Estimates for ideal, clean interfaces

When TiW(111) [bcc (111)] on Ti2GaN(0001) is calculated with ML-predicted r2SCAN+rVV10, the interfacial work of separation is 4.53 J/m^2. When NiMnSb(100) on NdCd(110) is calculated with ML-predicted r2SCAN+rVV10, the interfacial work of separation is 2.59 J/m^2. When Pnma PtGe(011) on P4/mmm MnAl(001) is calculated with ML-predicted r2SCAN+rVV10, the interfacial work of separation is 2.81 J/m^2. We ran ML-predicted r2SCAN+rVV10 on Immm V3B4(001) on Fm-3m RbCl(100) (remark: this method failed a lab check: work of separation) and found that its interfacial work of separation is 0.47 J/m^2. We ran ML-predicted r2SCAN+rVV10 on Rh(110) on NbIr3(111) and found that its interfacial work of separation is 4.77 J/m^2. We ran ML-predicted r2SCAN+rVV10 on CoPt(001) on Ta2GaC(0001) and found that its interfacial work of separation is 6.04 J/m^2. We ran ML-predicted r2SCAN+rVV10 on PrAlO3(11-20) on AlSb(110) and found that its interfacial work of separation is 1.21 J/m^2. We ran ML-predicted r2SCAN+rVV10 on a Pt(001) coating on HfC(110) (rock salt type) (remark: this method has passed no lab check, and failed one on pairs that react) and found that its interfacial work of separation is 5.17 J/m^2. When ScPt(110) on YZn(110) is calculated with ML-predicted r2SCAN+rVV10, the interfacial work of separation is 2.33 J/m^2. When Mo3Ga(110) on HgIn(11-20) is calculated with ML-predicted r2SCAN+rVV10, the interfacial work of separation is 2.94 J/m^2. We ran ML-predicted r2SCAN+rVV10 on AuSn(10-11) on TaSe3(10-1) and found that its interfacial work of separation is 0.51 J/m^2. When Fm-3m NbN(100) on P2/c InNbO4(010) is calculated with ML-predicted r2SCAN+rVV10 (remark: this method failed a lab check: work of separation), the interfacial work of separation is 1.72 J/m^2. When Fm-3m LaSe(100) on Pnnm CaBr2(100) is calculated with ML-predicted r2SCAN+rVV10 (remark: this method failed a lab check: work of separation), the interfacial work of separation is 0.43 J/m^2. When CuSe2(001) on GdNbO4(110) is calculated with ML-predicted r2SCAN+rVV10 (remark: this method failed a lab check: work of separation), the interfacial work of separation is 0.65 J/m^2. When P63mc ZnS(0001)A [4H polytype] on Fm-3m BaF2(111) is calculated with ML-predicted r2SCAN+rVV10, the interfacial work of separation is 0.55 J/m^2. When R-3m Y2C(0001) on Im-3m Cr(111) is calculated with ML-predicted r2SCAN+rVV10, the interfacial work of separation is 2.24 J/m^2.